Estimates from a network trained on simulations for materials that may not exist (not calculations):

When the (010) surface of FeNbO4 in P2/c is calculated with ML-r2SCAN, the ionization energy is 6.92 eV.